Predictions of a model fitted to DFT for real and hypothetical materials (not simulated directly):

With ML-r2SCAN+rVV10 with HSE06 band edges, we obtain for orthorhombic ScAlN2(100) [wurtzite (11-20)] covered by tetragonal CuAlS2(101) a conduction band lineup (CuAlS2 measured from ScAlN2) of -0.47 eV.
Calculations on orthorhombic MoO3(100) covered by layered perovskite Ca3Ti2O7(100) with ML-r2SCAN+rVV10 with HSE06 band edges yield a conduction band lineup (Ca3Ti2O7 measured from MoO3) of 3.07 eV.
Calculations on hexagonal SrIn2P2(10-10) covered by hexagonal InGaO3(0001) with ML-r2SCAN+rVV10 with HSE06 band edges yield a conduction band lineup (InGaO3 measured from SrIn2P2) of -1.73 eV.
Calculations on monoclinic Ba2TiO4(001) covered by cubic CuCl(100) with ML-r2SCAN+rVV10 with HSE06 band edges yield a conduction band lineup (CuCl measured from Ba2TiO4) of -1.68 eV.
With ML-r2SCAN+rVV10 with HSE06 band edges, we obtain for cubic Mg2Sn(110) covered by monoclinic Ta2O5(110) a conduction band lineup (Ta2O5 measured from Mg2Sn) of 0.22 eV.
With ML-r2SCAN+rVV10 with HSE06 band edges, we obtain for orthorhombic Mg2SiO4(100) covered by cubic GeTe(100) a conduction band lineup (GeTe measured from Mg2SiO4) of -3.24 eV.
With ML-r2SCAN+rVV10 with HSE06 band edges, we obtain for tetragonal CuGaS2(101) covered by cubic IrP3(110) a conduction band lineup (IrP3 measured from CuGaS2) of -0.19 eV.
Calculations on cubic Si(110) covered by cubic SiC2N4(110), fit 3 with ML-r2SCAN+rVV10 with HSE06 band edges yield a conduction band lineup (SiC2N4 measured from Si) of 2.34 eV.
Calculations on tetragonal Ba2ZrO4(001) covered by cubic MgS(100), fit 2 with ML-r2SCAN+rVV10 with HSE06 band edges yield a conduction band lineup (MgS measured from Ba2ZrO4) of 0.48 eV.
With ML-r2SCAN+rVV10 with HSE06 band edges, we obtain for cuprite Cu2O(110) covered by orthorhombic ScAlN2(110) [wurtzite (10-10)] a conduction band lineup (ScAlN2 measured from Cu2O) of 1.58 eV.
With ML-r2SCAN+rVV10 with HSE06 band edges, we obtain for t-HfO2(101) covered by calcium ferrite-type SrIn2O4(001) a conduction band lineup (SrIn2O4 measured from HfO2) of -2.62 eV.
Calculations on orthorhombic La2TiO5(001) covered by tetragonal SnO2(100) with ML-r2SCAN+rVV10 with HSE06 band edges yield a conduction band lineup (SnO2 measured from La2TiO5) of -3.03 eV.
With ML-r2SCAN+rVV10 with HSE06 band edges, we obtain for scheelite-type CaWO4(001) covered by cubic CaO(100) a conduction band lineup (CaO measured from CaWO4) of 1.80 eV.
With ML-r2SCAN+rVV10 with HSE06 band edges, we obtain for orthorhombic Ag2SeO4(001) covered by 1:2 ordered perovskite Ba3MgNb2O9(10-12) a conduction band lineup (Ba3MgNb2O9 measured from Ag2SeO4) of 1.82 eV.
With ML-r2SCAN+rVV10 with HSE06 band edges, we obtain for orthorhombic ZnAs(100) covered by cubic pyrochlore Ca2Ta2O7(100) a conduction band lineup (Ca2Ta2O7 measured from ZnAs) of 0.83 eV.
With ML-r2SCAN+rVV10 with HSE06 band edges, we obtain for rhombohedral RbTmO2(0001) covered by cubic Mg2Ge(111) (remark: 4f levels left out) a conduction band lineup (Mg2Ge measured from RbTmO2) of -4.49 eV.